- L12 ThRh₃ (100)/tetragonal BaNb₇O₉ (001) stack: ML-r²SCAN+rVV10 contact potential 1.73 eV